Predictions of a model fitted to DFT for materials that may not exist:

We ran ML-r2SCAN+rVV10 on the HfSe₂(0001)/rhombohedral Ga₂O₃(0001) interface and found that its shortest interatomic distance across the interface is 2.83 Å.

When tetragonal Cl6 Mn15 O32 Rb3 U4 (I4/m) is calculated with ML-r2SCAN+U shifted to the HSE06 gap, the real refractive index (589 nm) is 2.23.

We ran ML-r2SCAN+rVV10 on LaPSe2S2 (P-1) and found that its estimated derivative of the smallest direct gap with respect to ln V is 1.71 eV.

We ran ML-r2SCAN+rVV10 on P6/mmm SrPd5(0001) on P21/c LaTaO4(001), fit 2 and found that its interface dipole Δ is 0.85 eV.